Output of a DFT surrogate (not first-principles results)

## TiSi-terminated Ti5Si3(0001) (Mn5Si3 type)–Sb(0001) interface
ML-r²SCAN+rVV10 results
remark: this method failed a lab check
interfacial cleavage energy: 1.4 J m⁻²

## Bi(0001) on BaWO4(101) (scheelite structure)
ML-r²SCAN+rVV10 results
remark: this method failed a lab check
interfacial cleavage energy: 0.2 J m⁻²

## Pt(001) on C-ended W2C(110) (ζ-Fe2N structure)
ML-r²SCAN+rVV10 results
remark: this method failed a lab check
interfacial cleavage energy: 3.9 J m⁻²

## Na(110) on Hf-ended SrHfO3(101) (orthorhombic perovskite structure)
ML-r²SCAN+rVV10 results
remark: this method failed a lab check
interfacial cleavage energy: 0.8 J m⁻²

## Ti-terminated Ti2GaC(0001) (211 MAX type)–Os(0001) interface
ML-r²SCAN+rVV10 results
remark: this method failed a lab check
interfacial cleavage energy: 6.1 J m⁻²

## Re(0001) on MgWO4(−111) (wolframite structure)
ML-r²SCAN+rVV10 results
remark: this method failed a lab check
interfacial cleavage energy: 1.3 J m⁻²

## LaScO3(010) (orthorhombic perovskite type)–Li(110) interface
ML-r²SCAN+rVV10 results
remark: this method failed a lab check
interfacial cleavage energy: 2.0 J m⁻²

## O-terminated PdCoO2(0001) (delafossite type)–Ru(0001) interface
ML-r²SCAN+rVV10 results
remark: this method failed a lab check
interfacial cleavage energy: 3.5 J m⁻²

## Sr(111) on SrO(001) (rock salt structure)
ML-r²SCAN+rVV10 results
remark: this method failed a lab check
interfacial cleavage energy: 0.5 J m⁻²

## TiSi2(010) (C54 structure)–Cu(001) interface
ML-r²SCAN+rVV10 results
remark: this method failed a lab check
interfacial cleavage energy: 3.1 J m⁻²

## Sc2Si2O7(110) (thortveitite type)–K(110) interface
ML-r²SCAN+rVV10 results
remark: this method failed a lab check
interfacial cleavage energy: 0.4 J m⁻²

## LiF(110) (rock salt type)–Pb(111) interface
ML-r²SCAN+rVV10 results
remark: this method failed a lab check
interfacial cleavage energy: 0.3 J m⁻²

## NiSi(011) (MnP type)–Rh(001) interface
ML-r²SCAN+rVV10 results
remark: this method failed a lab check
interfacial cleavage energy: 4.7 J m⁻²

## MgWO4(010) (wolframite type)–K(110) interface
ML-r²SCAN+rVV10 results
remark: this method failed a lab check
interfacial cleavage energy: 0.5 J m⁻²

## SrMoO4(001) (scheelite type)–Os(0001) interface
ML-r²SCAN+rVV10 results
remark: this method failed a lab check
interfacial cleavage energy: 1.0 J m⁻²

## Ti2N(101) (anti-rutile type)–Sn(100) interface
ML-r²SCAN+rVV10 results
remark: this method failed a lab check
interfacial cleavage energy: 2.4 J m⁻²